# Learned estimates of DFT results for known or invented materials (not calculations)

Calculations on MnFe8 [I4/mmm] with ML-r²SCAN yield an average linear thermal expansion coefficient at 300 K of 12 ×10⁻⁶ K⁻¹.

With ML-r2SCAN+rVV10, we obtain for Hg$_2$Cd$_6$Y$_2$Te$_9$Se$_2$ [Cmc2$_1$] an average linear thermal expansion coefficient at 300 K of 5 ×10⁻⁶ K⁻¹.

With ML-r2SCAN, quasi-harmonic to first order, we obtain for YAg3Sc2S6 [C2/m] a mean linear thermal expansion coefficient at 300 K from r2SCAN of 14 ×10⁻⁶ K⁻¹.

With ML-r2SCAN, quasi-harmonic to first order, we obtain for ZnNiMn [Cmcm] a mean linear thermal expansion coefficient at 300 K from r2SCAN of 15 ×10⁻⁶ K⁻¹.

With ML-r2SCAN+rVV10, quasi-harmonic to first order, we obtain for ScLiSeS [P$\bar{3}$m1] a mean linear thermal expansion coefficient at 300 K from r2SCAN of 19 ×10⁻⁶ K⁻¹.

With ML-r2SCAN, quasi-harmonic to first order, we obtain for Ca5Os2O12 [C2/m] a mean linear thermal expansion coefficient at 300 K from r2SCAN of 9 ×10⁻⁶ K⁻¹.

With ML-r2SCAN, quasi-harmonic to first order, we obtain for Al$_4$Ni$_4$Y$_3$ [Immm] a mean linear thermal expansion coefficient at 300 K from r2SCAN of 12 ×10⁻⁶ K⁻¹.

With ML-r2SCAN, quasi-harmonic to first order, we obtain for Mg$_3$Li [P6$_3$/mmc] a mean linear thermal expansion coefficient at 300 K from r2SCAN of 24 ×10⁻⁶ K⁻¹.

Calculations on GaIn$_3$Mg [I4/mmm] with ML-r²SCAN yield an average linear thermal expansion coefficient at 300 K of 22 ×10⁻⁶ K⁻¹.

Calculations on La$_5$P$_4$PdSe$_3$ [Cmm2] with ML-r2SCAN, quasi-harmonic to first order yield a mean linear thermal expansion coefficient at 300 K from r2SCAN of 11 ×10⁻⁶ K⁻¹.

Calculations on Li4Ta3VS12 [R3] with ML-r²SCAN yield an average linear thermal expansion coefficient at 300 K of 21 ×10⁻⁶ K⁻¹.

Calculations on NpMg$_5$N$_5$ [C2/m] with ML-r2SCAN, quasi-harmonic to first order yield a mean linear thermal expansion coefficient at 300 K from r2SCAN of 9 ×10⁻⁶ K⁻¹.

Calculations on ZrCa$_2$O$_4$ [Pbam] with ML-r2SCAN, quasi-harmonic to first order yield a mean linear thermal expansion coefficient at 300 K from r2SCAN of 10 ×10⁻⁶ K⁻¹.

Calculations on V$_3$SrO$_8$ [P2$_1$/m] with ML-r2SCAN, quasi-harmonic to first order yield a mean linear thermal expansion coefficient at 300 K from r2SCAN of 9 ×10⁻⁶ K⁻¹.

With ML-r2SCAN+rVV10, quasi-harmonic to first order, we obtain for Dy2HfSb4 [P-4m2] a mean linear thermal expansion coefficient at 300 K from r2SCAN of 12 ×10⁻⁶ K⁻¹.

With ML-r2SCAN, quasi-harmonic to first order, we obtain for AuTc$_3$Y$_2$ [P1] a mean linear thermal expansion coefficient at 300 K from r2SCAN of 8 ×10⁻⁶ K⁻¹.

With ML-r2SCAN, quasi-harmonic to first order, we obtain for CaNiP₂O₇ [P2₁/c, monoclinic] a mean linear thermal expansion coefficient at 300 K from r2SCAN of 10 ×10⁻⁶ K⁻¹.

With ML-r²SCAN, we obtain for CoW$_2$B$_2$ [Immm] an average linear thermal expansion coefficient at 300 K of 5 ×10⁻⁶ K⁻¹.

With ML-r2SCAN, quasi-harmonic to first order, we obtain for IrCo$_3$Sb$_{12}$ [R$\bar{3}$] a mean linear thermal expansion coefficient at 300 K from r2SCAN of 8 ×10⁻⁶ K⁻¹.

Calculations on AlCo$_5$ [C2/m] with ML-r2SCAN, quasi-harmonic to first order yield a mean linear thermal expansion coefficient at 300 K from r2SCAN of 11 ×10⁻⁶ K⁻¹.

Calculations on MnTe$_2$ [Pa$\bar{3}$] with ML-r2SCAN, quasi-harmonic to first order yield a mean linear thermal expansion coefficient at 300 K from r2SCAN of 14 ×10⁻⁶ K⁻¹.

With ML-r²SCAN, we obtain for TmMg$_2$SiRh$_3$C [P$\bar{3}$1m] an average linear thermal expansion coefficient at 300 K of 9 ×10⁻⁶ K⁻¹.

With ML-r2SCAN, quasi-harmonic to first order, we obtain for GaCuO$_2$ [R$\bar{3}$m] a mean linear thermal expansion coefficient at 300 K from r2SCAN of 7 ×10⁻⁶ K⁻¹.

Calculations on Os$_7$Ag$_6$V$_2$La$_{18}$C$_4$ [P3] with ML-r²SCAN yield an average linear thermal expansion coefficient at 300 K of 9 ×10⁻⁶ K⁻¹.